{"compound": "LuSi/ZnO (000-1) stack", "method": "ML-DFT-r2SCAN", "interface energy per unit area [J/m2]": -5.40}
{"compound": "KNb3ReF17", "space_group": "P4/nmm", "method": "ML-DFT-r2SCAN", "static k value": 6.45}
{"compound": "Fe (100)/1L-TiS3 contact", "method": "ML-r2SCAN+rVV10 with HSE06 band edges", "remark": "this method failed a lab check", "n-type Schottky barrier height [eV]": 0.16}
{"compound": "KAcSnSe4", "space_group": "P2_1", "system": "at 300 K", "method": "ML-r2SCAN+rVV10", "lattice thermal conductivity κ_pure of isotopically pure material [W/(m·K)]": 0.56}
{"compound": "CuGaI3B", "space_group": "P1", "method": "ML-r2SCAN+rVV10", "predicted Eg [eV]": 1.92}
{"compound": "GaAs0.1875Sb0.8125/In0.625Al0.375As0.8125Sb0.1875, strained to GaSb (001)", "method": "ML-HSE06 + spin-orbit coupling", "remark": "this method failed a lab check", "valence band offset (GaAs0.1875Sb0.8125 relative to In0.625Al0.375As0.8125Sb0.1875) [eV]": 0.50}
{"compound": "AlHgSbS5", "space_group": "Pnma", "method": "ML-HSEsol", "predicted Eg [eV]": 2.10}
{"compound": "Sc2Ag2C", "space_group": "R-3m", "method": "ML-DFT-r2SCAN", "predicted Eg [eV]": 0.00}